Surrogate-model predictions

Task: estimate the surrogate r2SCAN+rVV10 result for cubic YMg(100) on cubic LaAlO3(100) (remark: this method failed a lab check: work of separation).
Answer: work of separation (WoS) 3.19 J/m²

Task: estimate the surrogate r2SCAN+rVV10 result for Fd-3m LaRu2(111) on F-43m InSb(100) (remark: this method failed a lab check: work of separation).
Answer: work of separation (WoS) 2.42 J/m²

Task: estimate the surrogate r2SCAN+rVV10 result for Pnma CoB(110) on Pm-3m RbMnF3(100) (remark: this method failed a lab check: work of separation).
Answer: work of separation (WoS) 1.25 J/m²

Q: What does surrogate r2SCAN+rVV10 give for cubic TaC(100) on bct In(110)?
A: The work of separation (WoS) is 1.11 J/m².

Q: What does surrogate r2SCAN+rVV10 give for tetragonal NbAs(001) on tetragonal TaRu(101)?
A: The work of separation (WoS) is 4.59 J/m².

Task: estimate the surrogate r2SCAN+rVV10 result for monoclinic V2O5(001) on cubic SrS(100).
Answer: work of separation (WoS) 0.51 J/m²

Task: estimate the surrogate r2SCAN+rVV10 result for monoclinic Ni5Ge3(100) on tetragonal TaMoN(001).
Answer: work of separation (WoS) 2.13 J/m²

Q: What does surrogate r2SCAN+rVV10 give for Cu3Au-type HfIr3(100) on cubic ZrMo2(110)?
A: The work of separation (WoS) is 5.99 J/m².